Surrogate-model predictions

monoclinic hafnium oxide [P2$_1$/c], manganese-vacancy pair (Mn$_{i}$–V$_{O}$) | ML-predicted HSE06 (remark: shallow levels aren't counted) | (3+/2+) triple donor level above the valence band 2.77 eV
CuAu-I ordered In$_{0.5}$Ga$_{0.5}$As [P$\bar{4}$m2], vacancy-tantalum pair (V$_{As}$–Ta$_{Ga}$), ordered alloy phase | ML-predicted HSE06 (remark: shallow levels aren't counted) | (+/0) donor level above the valence band 0.6 eV
hexagonal boron nitride, potassium-tantalum pair (K$_{i}$–Ta$_{B}$) | surrogate HSE06 (remark: shallow levels aren't counted) | (3+/2+) triple donor level above the valence band 1.6 eV
ordered Hf$_{0.5}$Zr$_{0.5}$O$_2$ [Pc], silicon-copper pair (Si$_{Zr}$–Cu$_{Zr}$), ordered alloy phase | ML-predicted HSE06 (remark: shallow levels aren't counted) | (+/0) donor level above the valence band 0.73 eV
monoclinic zirconia, tungsten-sulfur pair (W$_{Zr}$–S$_{O}$) | ML-estimated HSE06 (remark: shallow levels aren't counted) | (6+/4+) transition level above the valence band 1.06 eV
hexagonal La2O3 [P-3m1], Cl on O's site next to F on O's site | ML-estimated HSE06 (remark: shallow levels aren't counted) | (0/-) acceptor level above the valence band 5.02 eV
silicon, nitrogen-lithium pair (N$_{i}$–Li$_{i}$) | ML-predicted HSE06 (remark: shallow levels aren't counted) | (+/0) donor level above the valence band 0.17 eV
4H-SiC [P63mc], Cl on Si's site next to P on C's site | estimated HSE06 (remark: shallow levels aren't counted) | (+/0) donor level above the valence band 1.95 eV
InGaZnO4 [P2/m], B on In's site next to Ti on In's site, an ordered alloy | ML-HSE06 (remark: shallow levels aren't counted) | (2+/+) double donor level above the valence band 0.12 eV
germanium, tin-calcium pair (Sn$_{Ge}$–Ca$_{Ge}$) | ML-predicted HSE06 (remark: shallow levels aren't counted) | (0/2-) transition level above the valence band 0.46 eV
indium phosphide, vacancy-hafnium pair (V$_{In}$–Hf$_{In}$) | estimated HSE06 (remark: shallow levels aren't counted) | (0/-) acceptor level above the valence band 0.38 eV
hexagonal germanium dioxide, tellurium-barium pair (Te$_{O}$–Ba$_{Ge}$) | estimated HSE06 (remark: shallow levels aren't counted) | (3+/2+) triple donor level above the valence band 1.37 eV